Estimated by a model fitted to DFT

We ran ML-r2SCAN+rVV10 on a film of Ni$_3$B (010) on hexagonal CdSe (10-10) (remark: this method failed a lab check: work of separation) and found that its ideal work of separation (W$_{sep}$) is 1.95 J/m². We ran ML-r2SCAN+rVV10 on a film of Mo (110) on CaPtO$_3$ (010) (remark: this method failed a lab check: work of separation) and found that its ideal work of separation (W$_{sep}$) is 2.34 J/m². When a film of Cu (110) on BaO (100) is calculated with ML-r2SCAN+rVV10 (remark: this method failed a lab check: work of separation), the ideal work of separation (W$_{sep}$) is 0.95 J/m². When a film of Ac (111) on Cu$_3$Ge (001) is calculated with ML-r2SCAN+rVV10, the ideal work of separation (W$_{sep}$) is 2.4 J/m².